| Compound | Space group | System | Method | Remark | Result |
|---|---|---|---|---|---|
| SrKAsO4 | C2/m | potassium-on-strontium antisite | ML-r2SCAN with HSE06 band edges | further charges may be stable | (0/-1) defect level above the top of the valence band 1.68 eV |
| monolayer ZrSe3 supported on Pt(110) | - | - | ML-r2SCAN+rVV10 | - | rigid work of separation 2.15 J m⁻² |
| two-layer GeBi2O4 | - | - | ML-r2SCAN+rVV10 | this method failed a lab check | energy per unit area required to separate the layers 0.385 J m⁻² |
| ZrAgIr intermetallic | P-62m | - | ML-DFT-r2SCAN | - | direction-averaged coefficient of linear thermal expansion (CLTE) at 300 K 10.0 ppm/°C |
| monolayer Bi2Se3 supported on Ru(10-10) | - | - | ML-r2SCAN+rVV10 with HSE06 band edges | this method failed a lab check | Schottky barrier Φ_n -0.45 eV |
| Mg3InSb3 (magnesium indium antimonide) | P6_3/m | (0001) facet | ML-r2SCAN+rVV10 | - | specific surface energy 0.41 J m⁻² |
| GeGa3 | P6_3/mmc | (0001) facet | ML-RPBE | - | E_ad of C using RPBE 3.86 eV |
| ZnS(110)–PdSi interface | - | - | ML-DFT-r2SCAN | - | interfacial energy 1.07 J m⁻² |
| MgCo3Sb8 (magnesium cobalt antimonide) | R-3 | - | ML-DFT-r2SCAN | - | E_form -0.10 eV/atom |
| GaTe3Cl4 | P1 | - | ML-DD-r2SCANH with spin-orbit coupling | - | predicted E_g 1.95 eV |
| Ag6NbVTe8 (silver niobium vanadium telluride) | P-42m | titanium incorporated on the niobium sublattice, in the growth environment that most promotes this defect | ML-r2SCAN+rVV10 with HSE06 band edges | further charges may be stable | defect formation energy E^f for a mid-gap Fermi level -0.12 eV |
| Ti3SbC | Cmcm | (Sb_Ti + Ti_Sb) defect complex, charge: 0 | ML-DFT-r2SCAN | - | defect formation energy E_form of a closely spaced antisite pair 5.08 eV |
| Na4TaSb3O12 | R3 | sodium vacancy diffusion, ion charge: 1, path: the easiest | ML-r2SCAN on a learned potential's paths | - | migration barrier E_m 1.03 eV |
| Cr(110) on Ti-ended Ti3SiC2(0001) (312 MAX structure) | - | - | ML-r2SCAN+rVV10 | this method failed a lab check | reversible work per unit area to separate the interface into two free surfaces 4.45 J m⁻² |
| CoGa3(100) (P4_2/mnm)/Si(110) (Fd-3m), fit 2 | - | - | ML-r2SCAN+rVV10 | this method failed a lab check | work per unit area to separate the interface into two free surfaces 2.41 J m⁻² |
| Cs6Ru2O7 (cesium ruthenium oxide) | P2_1/c | - | ML-r2SCAN+U | without LO-TO splitting | ω_max(Γ) 742 cm-1 |